Surrogate-model predictions

We ran ML-estimated r2SCAN+rVV10 on Sr3Sn2O7(100) [Cmcm] grown on SrO(100) [Fm-3m] and found that its work of separation is 0.63 J m⁻².
When Fd-3m HfMo2(111) on I41/amd TaBO4(110) is calculated with ML-estimated r2SCAN+rVV10 (remark: this method failed a lab check: work of separation), the work of separation is 3.11 J m⁻².
When Pm-3m RuAl(110) on C2/m Zn2V2O7(110) is calculated with ML-estimated r2SCAN+rVV10 (remark: this method failed a lab check: work of separation), the work of separation is 1.64 J m⁻².
When the β-silicon nitride-type Si3N4(0001)–Ir(001) interface is calculated with ML-estimated r2SCAN+rVV10 (remark: this method failed its lab check), the work of separation is 2.8 J m⁻².
We ran ML-estimated r2SCAN+rVV10 on Sc5Ge3(10-10) [P6_3/mcm] grown on NbIr(110) [P4/mmm] and found that its work of separation is 4 J m⁻².
When AuSn(0001) [P6_3/mmc] grown on Sb2Te(0001) [P-3m1] is calculated with ML-estimated r2SCAN+rVV10, the work of separation is 1.23 J m⁻².
We ran ML-estimated r2SCAN+rVV10 on AlInAs2(112) [P-4m2] [zincblende (110)] grown on Ba2CaWO6(112) [I4/m] and found that its work of separation is 1.26 J m⁻².
We ran ML-estimated r2SCAN+rVV10 on TaAs(001) [I4_1md] grown on KLaS2(10-11) [R-3m] (remark: this method failed a lab check: work of separation) and found that its work of separation is 1.34 J m⁻².
When Ni2Ge(001) [Pnma] grown on Pd4S(100) [P-42_1c] is calculated with ML-estimated r2SCAN+rVV10, the work of separation is 3.61 J m⁻².
When P4/nmm AgLaOS(102) on I-4 ZnAl2Te4(100) is calculated with ML-estimated r2SCAN+rVV10, the work of separation is 0.36 J m⁻².
When Fm-3m Rh(100) on P63/mcm Zr5Al3C(10-10) is calculated with ML-estimated r2SCAN+rVV10, the work of separation is 5.59 J m⁻².
We ran ML-estimated r2SCAN+rVV10 on Mo2N(001) [I4_1/amd] grown on Sc3InN(100) [Pm-3m] and found that its work of separation is 4.71 J m⁻².
When ZrAl3(101) [I4/mmm] grown on HfO2(110) [Fm-3m] is calculated with ML-estimated r2SCAN+rVV10 (remark: this method failed a lab check: work of separation), the work of separation is 1.58 J m⁻².
We ran ML-estimated r2SCAN+rVV10 on Lu2Si2O7(010) [C2/m] grown on PrNbO4(22-1) [C2/c] and found that its work of separation is 1.44 J m⁻².
When Mg2Sn(110) [Fm-3m] grown on ThSe2(100) [Pnma] is calculated with ML-estimated r2SCAN+rVV10, the work of separation is 0.7 J m⁻².
When Ag2ZnSiS4(010) [Pc] grown on SnO2(100) [P4_2/mnm] is calculated with ML-estimated r2SCAN+rVV10, the work of separation is 0.48 J m⁻².
We ran ML-estimated r2SCAN+rVV10 on the ZrN(110)–Al(001) interface (remark: this method has passed no lab check, and failed one on pairs that react) and found that its work of separation is 2.98 J m⁻².
When P-3m1 TiTe2(0001) on Pm-3m SrMg(111) is calculated with ML-estimated r2SCAN+rVV10, the work of separation is 1.38 J m⁻².
When Ti3B4(001) [Immm] grown on Cu3NbSe4(110) [P-43m] is calculated with ML-estimated r2SCAN+rVV10 (remark: this method failed a lab check: work of separation), the work of separation is 1.82 J m⁻².
We ran ML-estimated r2SCAN+rVV10 on the ReB2(10−10)–Be(0001) interface (remark: this method has passed no lab check, and failed one on pairs that react) and found that its work of separation is 4.41 J m⁻².
We ran ML-estimated r2SCAN+rVV10 on Fm-3m MgSe(100) on F-43m InSb(110) and found that its work of separation is 0.25 J m⁻².
We ran ML-estimated r2SCAN+rVV10 on ScRh3(111) [Pm-3m] grown on ZrIr3(111) [Pm-3m] and found that its work of separation is 5.25 J m⁻².
We ran ML-estimated r2SCAN+rVV10 on RbDyS2(0001) [R-3m] grown on As2Te3(001) [C2/m] and found that its work of separation is 0.32 J m⁻².
We ran ML-estimated r2SCAN+rVV10 on Zr(0001) [P6_3/mmc] grown on Ge2As2Te5(0001) [P-3m1] (remark: this method failed a lab check: work of separation) and found that its work of separation is 2.15 J m⁻².